Machine-learning estimates, not calculations

Task: estimate the ML-HSE06 result for substitutional Ni on the Ga site and Si occupying one Ga site on neighbouring sites in wurtzite GaN (remark: shallow levels aren't counted).
Answer: ε(+1/0) referenced to the valence band edge 0.49 eV

Q: What does estimated HSE06 give for an interstitial Fe atom immediately neighbouring an interstitial Na atom in 3C-SiC (remark: shallow levels aren't counted)?
A: The transition level above valence band (+3/+2) is 0.03 eV.